Q: What does ML-r²SCAN+rVV10 give for bismuth(0001) on β-silicon nitride-type silicon nitride (0001) (remark: this method failed a lab check)?
A: The separation work is 0.41 J m⁻².

Task: estimate the ML-r²SCAN+rVV10 result for LaSBr (Pnma) (temperature: 300).
Answer: isotope-pure κ_ph at T = 300 K, averaged over directions (BTE, r2SCAN) 1.93 W/m·K

Task: estimate the ML-r²SCAN+rVV10 with HSE06 band edges result for the zirconium silicate (100)/barium orthostannate (001) interface.
Answer: valence band offset of ZrSiO4 with respect to Ba2SnO4 -1.23 eV

Task: estimate the ML-DFT (r2SCAN) result for AgAs2CsMg2S6 (Cm, No. 8) (temperature: 300).
Answer: isotope-pure κ_ph at T = 300 K, averaged over directions (BTE, r2SCAN) 0.64 W/m·K

Task: estimate the ML-hybrid DFT (HSE06) result for CdO6PSb (11-26) (R-3m, No. 166) (from the bulk band edges).
Answer: E_vac − E_VBM 9.11 eV

Task: estimate the ML-DD-RSH-CAM result for V_O in Ac3GdO6 (R-3, No. 148) (remark: further charges may be stable).
Answer: (+/0) defect level above the top of the valence band 4.92 eV

Task: estimate the ML-r²SCAN with HSE06 band edges result for Y vacancy in YBi3S6 (P21/m) (in the growth that favours it most) (remark: further charges may be stable).
Answer: formation energy ΔE_f with the Fermi level at the center of the bandgap 1.07 eV

Q: What does ML-r²SCAN+rVV10 give for S4Se3W2 (Cmce, No. 64) (remark: without LO-TO splitting)?
A: The highest-frequency Γ mode without LO–TO splitting is 458 cm^-1.